Learned estimates of DFT results.

According to ML-r²SCAN, Rb2HgH4 [P21/m] has a CBM effective mass of 0.71 m0.
At the ML-r²SCAN+U level, MgTi2CuH4O7 [P21/c] shows a CBM effective mass of 9.2 m0.
At the ML-r²SCAN level, NaNb3Te4O16 [#11] shows a CBM effective mass of 2.19 m0.
At the ML-r²SCAN+U level, NiTeO4 [#14] shows a CBM effective mass of 0.37 m0.
According to ML-r²SCAN+rVV10, C30H32Y2O2S2Si2 [#2] has a CBM effective mass of 5.3 m0.
At the ML-r²SCAN+rVV10 level, CdMnY4Se8 [P-4] shows a CBM effective mass of 0.54 m0.
According to ML-r²SCAN, MgBi2TiO6 [R3] has a CBM effective mass of 1.19 m0.
At the ML-r²SCAN+rVV10 level, C21H13ClO [P-1] shows a CBM effective mass of 6.1 m0.
According to ML-HSE06, gallium sulfide (Ga3S4) [#12] has a CBM effective mass of 0.52 m0.
At the ML-r²SCAN level, indium scandium sulfide (InSc5S8) [#12] shows a CBM effective mass of 0.97 m0.
According to ML-r²SCAN+rVV10, C12H8CaN2O5 [P-1] has a CBM effective mass of 7.4 m0.
According to ML-r²SCAN+rVV10, SbIr(NH3)4O4 [I41/amd] has a CBM effective mass of 0.80 m0.